Estimates for ideal, clean interfaces

- P2_1/c molybdenum dioxide (010)/I4/mcm Ta2Ni (211) stack: surrogate r²SCAN+rVV10 interface separation energy 3.6 J/m²
- P2_1/c molybdenum dioxide (10-1)/P-6m2 tungsten carbide (10-10) stack: surrogate r²SCAN+rVV10 interface separation energy 1.8 J/m²
- potassium (110) coating on matlockite-structured bismuth oxychloride (001): surrogate r²SCAN+rVV10 (remark: this method failed a lab check: a work of adhesion's change between two substrates) work of interfacial separation per unit area 0.7 J/m²
- Fm-3m HoTe(100) on I-43d Cu15Si4(100): surrogate r²SCAN+rVV10 interface separation energy 1.8 J/m²